Estimates, from a fitted model

For each compound: ML-estimated lattice thermal conductivity [W/m·K]; ML-estimated thermal conductivity [W/m·K]
Ta0.81PtSb0.95B0.05, 2.85 2.6
tetragonal K0.92Ag0.08NdTe4 (P4/nbm), 0.98 0.9
TbAlAs, 3.71 13
SnGeTe3, 0.85 1.2
Nb0.5Hf0.5As, 13.1 9
ScAuPb, 5.3 4.1
Ca2BaBi2, 1.99 2.2
monoclinic AgAs2 (P2_1/c), 0.68 2.5
HfCoBi, 8.7 9
La0.8188Y0.0712Co4Sb12.02, 2.20 3.5
Cu3SiP7, 5.6 3.9
Ba3AsAl2, 1.51 1.7
NaCdSb, 0.65 1.1
Hf0.8O0.2SbSn, 2.25 11
CsPS6, 0.93 1.0
Mn0.9Cu2.1B, 6.4 24